Cu(111) on BAs(110) (zinc blende structure) / ML-r2SCAN+rVV10 (remark: this method failed a lab check) / reversible work per unit area to separate the interface into two free surfaces 2.1 J m⁻²
ReAu5Bi3Sn9 intermetallic (P-3), (0001) slab / ML-r²SCAN / CO adsorption energy (r2SCAN) -0.8 eV
magnesium palladium hafnium oxide Mg2PdHfO6 (C2/m) / ML-r²SCAN / hole mass 2.4 m_0
Pd3Al electrode on a-SiO2 / ML-r²SCAN (remark: a learned potential made the glass) / work of separation W_sep without relaxation 0.4 J m⁻²
MoSe2 monolayer/RuO2(110) / ML-r2SCAN+rVV10 with HSE06 band edges (remark: this method failed a lab check) / electron barrier height 1.4 eV
Sc3TcZn (I4mm) / ML-r²SCAN / G 40 GPa
melt-quenched amorphous Co–Mo–B (66 at.% Co, 10 at.% Mo and 24 at.% B) / ML-r²SCAN (remark: a learned potential made the glass) / energy of formation from the elements 0.0 eV/atom
glassy hafnium barium oxide (Ba/(Hf+Ba) = 0.49) / ML-r2SCAN with HSE06's shift (remark: a learned potential made the glass; this method failed a lab check) / predicted Tauc optical gap 5.1 eV
aluminum nickel silicide AlNi3Si6 (R-3m) / ML-r²SCAN / G 76 GPa
AlP(110) [F-43m]/ScAlN2(010) [Pmc2_1] [wurtzite (10-10)] stack, lattice match 2 / ML-r2SCAN+rVV10 with HSE06 band edges / valence band offset E_v(AlP) − E_v(ScAlN2) 1.2 eV
glassy gallium zinc boron oxide (Zn/(Ga+Zn+B) = 0.3, B/(Ga+Zn+B) = 0.17) / ML-r²SCAN (remark: a learned potential made the glass) / static relative permittivity ε_r 10
Pb4Zr2Ge2O13 (P1) / ML-r²SCAN / effective mass of electrons 0.8 m_0
stack with a mixed oxide of strontium (50%) and zirconium (50%) between amorphous SiO2 and amorphous HfO2 / ML-r²SCAN (remark: a learned potential made the glass; this method failed a lab check; the HfO2 is largely crystalline) / ΔV_th -0.69 V
CoB2Ir2Pd13(100) (Pm) / ML-r²SCAN / specific surface energy 1.7 J m⁻²
lithium iron titanium oxide LiFeTi4O10 (Pnma) / ML-r2SCAN+U (remark: without LO-TO splitting) / ω_max(Γ) 875 cm^-1
glassy BSiON (36.8 at.% B, 3.2 at.% Si, 57 at.% O and 3 at.% N) / ML-r2SCAN+rVV10 (remark: a learned potential made the glass) / energy of formation from the elements -2.5 eV/atom